Estimates, from a fitted model

For each compound: ML-estimated heat of formation [eV/atom]; ML-estimated point of fusion [K]; ML-estimated coefficient of linear thermal expansion [ppm/K]
Sr₀.₇₅Ni₀.₂₇O₂ | -1.8, 1329, 17.1
KCr(SeO₄)₂ | -1.4, 1017, 21.4
Tl₂PtBr₄ | -0.73, 648, 36.3
Nd₀.₉Fe₀.₁CoO₂.₉₈₅ | -2.5, 1909, 9.7
CaAlSi₃HO₈ | -3.1, 1454, 6.8
YAg₃Br₆ | -1.2, 734, 27.1
Ge₃Os (P4₂/mnm) | -0.12, 1411, 9.4
MnAs₀.₉₁₉₆V₀.₀₄₈₄ | -0.33, 1222, 18.7